Predictions of a model fitted to DFT for possibly hypothetical materials (not simulated directly):

When the V_{Y} defect in CuYBaTeSe2 (space group Cmcm) is calculated with ML-r²SCAN with HSE06 band edges (remark: further charges may be stable), the (-1/0) level relative to the valence band maximum is 0.07 eV.

We ran ML-r²SCAN+rVV10 on rubidium potassium zinc phosphide (Rb2K2ZnP2) (space group R-3m) and found that its hole effective mass mp* is 2.56 mₑ.

When α-Al(110) deposited on rhombohedral LaAlO3(0001) is calculated with ML-r²SCAN+rVV10 with HSE06 band edges (remark: this method failed a lab check), the n-SBH is 0.92 eV.

We ran ML-DD-RSH-CAM with spin-orbit coupling on cesium selenide (Cs2Se2) (space group Pbam) and found that its estimated energy band gap is 3.32 eV.

When amorphous SiO2-Y2O3-SrO (molar ratio 61.7:23.5:14.8) is calculated with ML-DFT (r2SCAN) (remark: a learned potential made the glass), the formation energy per atom (ΔEf) is -3.34 eV per atom.

When Na on Zn's site in Na2ZnGe5O12 (space group Cc) is calculated with ML-r²SCAN with HSE06 band edges (remark: further charges may be stable), the (-1/0) level relative to the valence band maximum is 1.43 eV.

When V2CS (space group P63/mmc) is calculated with ML-DFT (r2SCAN), the intraband plasma frequency is 3.40 eV.

We ran ML-hybrid DFT (HSE06) on CsAgPbAs2S5 (space group P-1) and found that its estimated energy band gap is 2.38 eV.

When the Nb_{Mo} defect in BaMo4O16P2 (space group I-42m) is calculated with ML-r²SCAN with HSE06 band edges (remark: further charges may be stable), the (-1/0) level relative to the valence band maximum is 2.33 eV.

We ran an ML model of a dielectric-dependent hybrid + spin-orbit coupling on β-(In0.125Ga0.875)2O3/β-(Al0.625Ga0.375)2O3, coherently strained to (−201)-oriented β-Al0.75In0.25GaO3 (remark: this method failed a lab check) and found that its VBO (β-In0.25Ga1.75O3 relative to β-Al1.25Ga0.75O3) is 0.41 eV.

When cerium gold germanide (CeAuGe) (space group P4/mmm) is calculated with ML-DFT (r2SCAN), the estimated energy band gap is 0.00 eV.

When the Ta(110)/Ti-terminated Ti2GaC(0001) interface is calculated with ML-r²SCAN+rVV10 (remark: this method failed a lab check), the interface separation energy is 4.93 J m⁻².